Surrogate-model predictions

{"formula": "rutile SnO2", "case": "nearest-neighbor pair of Ni in place of one Sn atom and K replacing a Sn atom", "xc": "estimated HSE06", "binding energy (Fermi level at the valence band's top) [eV]": 1.06}
{"formula": "HfSiO4", "sg": "I41/amd", "case": "La on Hf's site next to a vacancy of Si", "xc": "estimated HSE06", "neutral-state association energy [eV]": 1.48}